Approximate values from a learned model for known or invented materials

Q: What does ML-DFT (r2SCAN) give for SrCa2Rh (#63)?
A: The Im ε_inter at ħω = 0.75 eV is 32.0.

Task: estimate the ML-DFT (r2SCAN) result for Mn5Au3 (Cmmm).
Answer: Im ε_inter at ħω = 0.75 eV 33.4

Q: What does ML-DFT (r2SCAN) give for BaPtGaSi2 (#107)?
A: The Im ε_inter at ħω = 0.75 eV is 54.

Q: What does ML-DFT (r2SCAN) give for Y2ScSi2 (#127)?
A: The Im ε_inter at ħω = 0.75 eV is 24.3.

Q: What does ML-DFT (r2SCAN) give for Ta2WMo3 (P4mm)?
A: The Im ε_inter at ħω = 0.75 eV is 36.4.

Q: What does ML-DFT (r2SCAN) give for Zr3Zn2Ga4 (#12)?
A: The Im ε_inter at ħω = 0.75 eV is 28.5.

Q: What does ML-DFT (r2SCAN) give for YZr2Sb2 (#127)?
A: The Im ε_inter at ħω = 0.75 eV is 31.8.

Task: estimate the ML-DFT (r2SCAN) result for Y2ScPd4Sb3 (#115).
Answer: Im ε_inter at ħω = 0.75 eV 27.1